Estimated by a model fitted to DFT

formula & system & method & remark & E$_{CBM}$ - E(-/0) [eV] \\
\hline
θ-Al$_{2}$O$_{3}$ & As$_{O}$-Co$_{i}$ associate & estimated HSE06 hybrid DFT & shallow levels aren't counted & 0.57 \\